Surrogate-model predictions

According to ML-estimated HSE06, F on O's site next to I on O's site in rhombohedral LaAlO3 in R-3c has a binding energy of the complex for F(O)[+] + I(O)[+] ⇌ (F(O)-I(O))[2+] (energy released on pairing) of 0.14 eV.
At the ML-estimated HSE06 level, As on O's site next to interstitial Cr in HfO2 in Pca21 shows a binding energy of the complex for As(O)[5+] + Cr(i)[3+] ⇌ (As(O)-Cr(i))[8+] (energy released on pairing) of -1.79 eV.
At the ML-estimated HSE06 level, a native C interstitial paired with C-site Ag in 4H-SiC shows a binding energy of the complex for neutral defects (energy released on pairing) of 3.33 eV.
At the ML-predicted HSE06 level, Sr-site Sn paired with Ti-site Fe in tetragonal SrTiO3 in I4/mcm, no. 140 shows a binding energy of the complex for Fermi level at the host's own trapped hole's level (energy released on pairing) of 0 eV.